Estimates for ideal, clean interfaces

film of tetragonal Nb3B2(100) on cubic GaSb(110); ML-predicted r2SCAN+rVV10 (remark: this method failed a lab check: work of separation); work of separation W_sep 2.57 J m⁻²
film of cubic LaPb3(100) on tetragonal Mo2B(001); ML-predicted r2SCAN+rVV10; work of separation W_sep 2.48 J m⁻²
film of CsCl-type YbPd(111) on tetragonal NbPd3(112); ML-predicted r2SCAN+rVV10; work of separation W_sep 3.08 J m⁻²
film of cubic ScSb(100) on cubic LaPt2(100); ML-predicted r2SCAN+rVV10; work of separation W_sep 1.81 J m⁻²
film of orthorhombic BaZnOS(011) on trigonal ThCu2P2(0001); ML-predicted r2SCAN+rVV10; work of separation W_sep 0.82 J m⁻²
film of D03 LaMg3(100) on hexagonal Mg(0001); ML-predicted r2SCAN+rVV10; work of separation W_sep 1.39 J m⁻²
film of hexagonal MgB2(10-11) on hexagonal Co(10-11); ML-predicted r2SCAN+rVV10; work of separation W_sep 3.52 J m⁻²
film of Cu3Au-type HfIr3(111) on cubic ZrRh3(100); ML-predicted r2SCAN+rVV10; work of separation W_sep 4.87 J m⁻²